ML-r2SCAN predicts that Zr<sub>2</sub>Pt<sub>2</sub>Ga [C2/c] has a formation enthalpy of -1.0 eV per atom. ML-r2SCANh predicts that Sb3AsH16N4O8 [P-1] has a formation enthalpy of -0.8 eV per atom. ML-r2SCAN gives La<sub>2</sub>Cu<sub>6</sub>Ge<sub>5</sub> [P-1] a formation enthalpy of -0.4 eV per atom. ML-r2SCAN gives PtAlIr<sub>2</sub> [P4/mmm] a formation enthalpy of -0.5 eV per atom. ML-r2SCAN predicts that HfTi<sub>2</sub>Zn [P4/mmm] has a formation enthalpy of -0.1 eV per atom. ML-r2SCAN+rVV10 predicts that In3As9Pd9Au [Pmn21] has a formation enthalpy of -0.4 eV per atom. ML-r2SCAN+rVV10 predicts that K6Tl3BiTe3S4 [P21/m] has a formation enthalpy of -0.9 eV per atom. ML-r2SCAN gives Hf<sub>2</sub>C<sub>3</sub>Ga<sub>2</sub> [C2/m] a formation enthalpy of -0.5 eV per atom. ML-r2SCAN gives NiRh2Co8 [C2/m] a formation enthalpy of 0.0 eV per atom. ML-r2SCAN+rVV10 predicts that Cs<sub>2</sub>Ra<sub>3</sub>Cu<sub>2</sub>As<sub>2</sub>S<sub>10</sub> [C2/m] has a formation enthalpy of -1.2 eV per atom. ML-r2SCAN gives MgGaAl [I4<sub>1</sub>/amd] a formation enthalpy of -0.1 eV per atom. ML-OFR2 gives YSc<sub>3</sub>Pd<sub>4</sub> [P4/mmm] a formation enthalpy of -0.9 eV per atom.